Machine-learning estimates, not calculations

According to surrogate HSE06, Ta on In's site next to interstitial N in CuAu-I ordered InGaAs2 (P-4m2) (an ordered alloy) has a pairing energy for (Ta_{In}-N_{i})⁺ formed from Ta_{In}⁺ + N_{i}⁰ (isolated defects minus complex) of 1.18 eV.

At the ML-HSE06 level, B on Al's site next to S on O's site in theta-Al2O3 (C2/m) shows a pairing energy for E_F at midgap (isolated defects minus complex) of 0.9 eV.

According to ML-HSE06, the K–C complex (K_{Si}–C_{Si}) in β-N4Si3 (remark: shallow levels aren't counted) has an ε(3-/2-) − E_v of 2.91 eV.

At the ML-estimated HSE06 level, the P–La complex (P_{N}–La_{Si}) in sinoite (N2OSi2) shows a pairing energy for neutral defects (isolated defects minus complex) of 1.2 eV.

According to ML-estimated r2SCAN, Ga migration by the interstitial mechanism in TiO2 (P42/mnm) (rutile, charge +1) has a migration barrier of 0.87 eV.

According to ML-estimated HSE06, the Ti–Sn complex (Ti_{Ga}–Sn_{Ga}) in GaN has a pairing energy for (Sn_{Ga}-Ti_{Ga})²⁺ formed from Sn_{Ga}⁺ + Ti_{Ga}⁺ (isolated defects minus complex) of -0.42 eV.

At the ML-predicted HSE06 level, the Zr–Ni complex (Zr_{W}–Ni_{W}) in 2H-S2W (P63/mmc, No. 194) shows a pairing energy for (Ni_{W}-Zr_{W})³⁻ formed from Ni_{W}⁻ + Zr_{W}²⁻ (isolated defects minus complex) of -0.76 eV.

According to ML-r2SCAN, Bi_{i} migration in rhombohedral FOY (q = +3) has a migration barrier of 2 eV.

At the estimated HSE06 level, a pair made of a vanadium interstitial defect and a substitutional Ba impurity at the Zr site in m-O2Zr (remark: shallow levels aren't counted) shows an ε(2-/-) − E_v of 4.45 eV.

At the surrogate HSE06 level, As on N's site next to In on Al's site in wurtzite AlN (P63mc) shows a pairing energy for (As_{N}-In_{Al})³⁺ formed from As_{N}³⁺ + In_{Al}⁰ (isolated defects minus complex) of 0.39 eV.

According to estimated HSE06, the F–Be complex (F_{i}–Be_{i}) in GaP has a pairing energy for neutral defects (isolated defects minus complex) of 1.66 eV.

According to surrogate r2SCAN, diffusion of Ge-site Nb via Ge vacancies in rutile GeO2 (q = -3) has a migration barrier of 3.33 eV.

According to ML-HSE06, Ca on Ga's site next to a vacancy of Ga in β-Ga2O3 (C2/m) (remark: shallow levels aren't counted) has an ε(+/2+) − E_v of 0.67 eV.

At the ML-HSE06 level, the Te–Cl complex (Te_{O}–Cl_{O}) in fluorite CeO2 (remark: shallow levels aren't counted) shows an ε(3+/5+) − E_v of 0.91 eV.

At the estimated r2SCAN level, F_{i} migration in zinc-blende SZn (q = -1) shows a migration barrier of 1.2 eV.

At the surrogate HSE06 level, the Cr–Li complex (Cr_{i}–Li_{Si}) in α-quartz O2Si (P3221, No. 154) (remark: shallow levels aren't counted) shows an acceptor ionization energy (-/0) of 3.25 eV.

At the estimated HSE06 level, the Ga–Al complex (Ga_{W}–Al_{W}) in 2H-Se2W (P63/mmc, No. 194) (remark: shallow levels aren't counted) shows an acceptor ionization energy (-/0) of 0.29 eV.

At the ML-estimated HSE06 level, Si_{i} migration in rutile O2Sn (q = 0) shows a migration barrier of 0.88 eV.

At the ML-estimated HSE06 level, C on O's site next to Sr on Sn's site in α-SnO (P4/nmm) (remark: shallow levels aren't counted) shows an ε(+/4+) − E_v of 0.27 eV.

At the estimated HSE06 level, the Li–Cl complex (Li_{i}–Cl_{i}) in Si shows a pairing energy for (Cl_{i}-Li_{i})⁰ formed from Cl_{i}⁰ + Li_{i}⁺ + e⁻ (isolated defects minus complex) of 0.68 eV.

At the surrogate HSE06 level, the Si–N complex (Si_{O}–N_{O}) in monoclinic GaInO4Zn (P2/m, No. 10) (chemically ordered alloy) shows a pairing energy for (N_{O}-Si_{O})³⁺ formed from N_{O}⁰ + Si_{O}³⁺ (isolated defects minus complex) of 2.89 eV.

At the surrogate HSE06 level, the N–Li complex (N_{O}–Li_{Mg}) in MgO (remark: shallow levels aren't counted) shows an ε(0/2+) − E_v of 1.08 eV.

At the estimated HSE06 level, the Ni–Mo complex (Ni_{i}–Mo_{La}) in hexagonal La2O3 (P-3m1, No. 164) shows a pairing energy for (Mo_{La}-Ni_{i})⁺ formed from Mo_{La}⁺ + Ni_{i}⁰ (isolated defects minus complex) of 0.77 eV.

According to ML-estimated r2SCAN, W migration by the interstitial mechanism in In2O3 (Ia-3) (bixbyite, charge +6) has a migration barrier of 1.76 eV.

At the estimated HSE06 level, the Pt–B complex (Pt_{Si}–B_{Si}) in 4H-CSi shows a pairing energy for (B_{Si}-Pt_{Si})³⁻ formed from B_{Si}⁻ + Pt_{Si}²⁻ (isolated defects minus complex) of -0.67 eV.

At the ML-estimated HSE06 level, Fe on Hf's site next to interstitial Si in HfSiO4 (I41/amd) (remark: shallow levels aren't counted) shows an ε(0/2+) − E_v of 3.84 eV.

At the estimated HSE06 level, the Be–Ge complex (Be_{i}–Ge_{Ga}) in GaSb shows a pairing energy for (Ge_{Ga}-Be_{i})³⁺ formed from Ge_{Ga}⁺ + Be_{i}²⁺ (isolated defects minus complex) of -0.55 eV.

At the ML-predicted HSE06 level, the Fe–N complex (Fe_{i}–N_{O}) in cubic O3Sc2 (Ia-3, No. 206) (remark: shallow levels aren't counted) shows an ε(+/2+) − E_v of 1.93 eV.

According to estimated HSE06, the Cu–vacancy complex (Cu_{i}–v_{Ge}) in zinc-blende GeSi (chemically ordered alloy) (remark: shallow levels aren't counted) has an acceptor ionization energy (-/0) of 0.37 eV.

According to ML-HSE06, the Ta–F complex (Ta_{Y}–F_{O}) in cubic O3Y2 has a pairing energy for neutral defects (isolated defects minus complex) of 0.48 eV.

At the ML-HSE06 level, Co migration by the interstitial mechanism in LaAlO3 (R-3c) (rhombohedral, charge +1) shows a migration barrier of 2.2 eV.

According to ML-predicted HSE06, the Mg–B complex (Mg_{Hf}–B_{Hf}) in monoclinic HfO2 (P21/c, No. 14) (remark: shallow levels aren't counted) has an ε(0/+) − E_v of 0.77 eV.